Machine-learning estimates for known or invented materials.

## a-SiO2/a-HfO2 (Ra oxide layer)
ML-r²SCAN results
remark: a learned potential made the glass; this method failed a lab check; the HfO2 is largely crystalline
Vth change: -1.120 V